Estimates, from a fitted model

# ML-estimated volume per atom [Å³ per atom]; ML-estimated polycrystalline bulk modulus [GPa]; ML-estimated formation enthalpy [eV/atom]
Tb2S2.7Se0.3: 23, 81, -2.37
lithium manganese selenide Li6MnSe4: 19.5, 38.8, -1.30
TbReSi: 18.8, 135, -0.62
potassium rubidium fluoride K0.8Rb0.2F [Fm-3m]: 19.9, 31.1, -2.93
intermetallic ErCr2Co3: 13.9, 150, -0.11
Li5CoHO4: 9.2, 58, -1.82
lithium thallium sulfide LiTl3S2 [Ibam]: 25, 20.4, -0.58
TlBiCl6 [P41212]: 29, 14.6, -0.87
CaLaNO: 16.5, 110, -2.42
PdCl: 20, 35.2, -0.47
cesium potassium indium bromide CsK2InBr6: 36, 12.6, -1.67
GaSb3Cl18: 30, 8.3, -0.92
Li2NaRhF6: 11.3, 51, -2.62
AuIn: 21, 80, -0.25
NaHf2Sb3O12: 12.2, 159, -2.41
SmSnAl: 24, 67, -0.66